# Machine-learning estimates for real and hypothetical materials

We ran ML-r²SCAN+rVV10 on a hexagonal PtSb (101̄0)/orthorhombic TlF (001) junction (remark: this method failed a lab check) and found that its ideal work of separation is 0.40 J/m2.
We ran ML-r²SCAN+rVV10 on a cubic LuMg (100)/hexagonal MoS₂ (0001) junction (remark: this method failed a lab check) and found that its ideal work of separation is 1.89 J/m2.
We ran ML-r²SCAN+rVV10 on an orthorhombic K₂PtS₂ (011)/hexagonal Na₃Sb (0001) junction (remark: this method failed a lab check) and found that its ideal work of separation is 0.53 J/m2.
When a skutterudite IrAs₃ (110)/orthorhombic TiSi (110) junction, fit 4 is calculated with ML-r²SCAN+rVV10 (remark: this method failed a lab check), the ideal work of separation is 2.43 J/m2.
When a hexagonal InGaO₃ (112̄0)/orthorhombic KO (111) junction is calculated with ML-r²SCAN+rVV10 (remark: this method failed a lab check), the ideal work of separation is 0.95 J/m2.
When a C11b TaNi₂ (001)/tetragonal ZnSiAs₂ (101) junction is calculated with ML-r²SCAN+rVV10 (remark: this method failed a lab check), the ideal work of separation is 2.42 J/m2.
We ran ML-r²SCAN+rVV10 on I4/mmm Pa(110) on I41/amd ScVO4(101) (remark: this method failed a lab check) and found that its ideal work of separation is 1.99 J/m2.
We ran ML-r²SCAN+rVV10 on a cubic Laves phase NdPt₂ (100)/monoclinic Y₂Si₂O₇ (110) junction (remark: this method failed a lab check) and found that its ideal work of separation is 1.37 J/m2.
When I41/a CaWO4(001) on I41/a BaWO4(101) is calculated with ML-r²SCAN+rVV10 (remark: this method failed a lab check), the ideal work of separation is 0.56 J/m2.
We ran ML-r²SCAN+rVV10 on a hexagonal Cd (101̄1)/rhombohedral Ba₃Nb₂O₈ (011̄2) junction (remark: this method failed a lab check) and found that its ideal work of separation is 0.58 J/m2.
When a cubic NaF (100)/tetragonal CuInS₂ (101) junction is calculated with ML-r²SCAN+rVV10 (remark: this method failed a lab check), the ideal work of separation is 0.26 J/m2.
We ran ML-r²SCAN+rVV10 on an α-Th (100)/cubic perovskite KMgH₃ (100) junction (remark: this method failed a lab check) and found that its ideal work of separation is 0.78 J/m2.
When an orthorhombic PdSe₂ (001)/tetragonal NbAs (001) junction, fit 2 is calculated with ML-r²SCAN+rVV10 (remark: this method failed a lab check), the ideal work of separation is 2.90 J/m2.
When a cubic GaP (110)/orthorhombic Zn₂SnO₄ (010) [spinel (110)] junction is calculated with ML-r²SCAN+rVV10 (remark: this method failed a lab check), the ideal work of separation is 1.94 J/m2.
When Cmcm SnSe(010) on P3121 Te(10-10) is calculated with ML-r²SCAN+rVV10 (remark: this method failed a lab check), the ideal work of separation is 0.37 J/m2.
We ran ML-r²SCAN+rVV10 on an orthorhombic perovskite KNbO₃ (100)/hexagonal BaAgSb (112̄0) junction, fit 3 (remark: this method failed a lab check) and found that its ideal work of separation is 0.58 J/m2.
When an orthorhombic perovskite GdGaO₃ (100)/rhombohedral CuAlO₂ (011̄2) junction is calculated with ML-r²SCAN+rVV10 (remark: this method failed a lab check), the ideal work of separation is 1.38 J/m2.
When an orthorhombic FeB (001)/trigonal SrSb₂O₆ (112̄0) junction is calculated with ML-r²SCAN+rVV10 (remark: this method failed a lab check), the ideal work of separation is 2.30 J/m2.
We ran ML-r²SCAN+rVV10 on P63/mmc Sr(0001) on Pm-3m SrMg(111), fit 4 (remark: this method failed a lab check) and found that its ideal work of separation is 1.04 J/m2.
We ran ML-r²SCAN+rVV10 on Fd-3m LaNi2(100) on I4/mmm BaO2(001) (remark: this method failed a lab check) and found that its ideal work of separation is 5.04 J/m2.
When a rhombohedral NaLuS₂ (0001)/tetragonal CuInSe₂ (103) junction, fit 2 is calculated with ML-r²SCAN+rVV10 (remark: this method failed a lab check), the ideal work of separation is 0.40 J/m2.
We ran ML-r²SCAN+rVV10 on a cubic LaMg₂ (111)/wurtz-stannite Cu₂MgSiSe₄ (110) junction (remark: this method failed a lab check) and found that its ideal work of separation is 1.48 J/m2.
We ran ML-r²SCAN+rVV10 on a NaCl-type LuN (100)/cubic ScPt₃ (111) junction (remark: this method failed a lab check) and found that its ideal work of separation is 2.13 J/m2.
When a hexagonal Zr₅Si₃ (101̄0)/cubic BN (100) junction is calculated with ML-r²SCAN+rVV10 (remark: this method failed a lab check), the ideal work of separation is 4.12 J/m2.